## K₂TiO₂Se (space group Cmcm)
ML-r2SCAN+rVV10 results
hole effective mass: 1.19 m_e

## Rb2Sn2(SbH3) (space group P21/c)
ML-r2SCAN+rVV10 results
hole effective mass: 0.82 m_e

## Ga$_3$InScGe$_3$P$_5$ (space group #8)
ML-r2SCAN+rVV10 results
hole effective mass: 0.44 m_e

## ZnDy$_2$S$_4$ (space group #62)
ML-DFT-r2SCAN results
hole effective mass: 0.90 m_e